Pm-3m RbCaF3(110) on F-43m SiC(110); ML-r2SCAN+rVV10 (remark: this method failed a lab check); work of separation W_sep 1.77 J/m²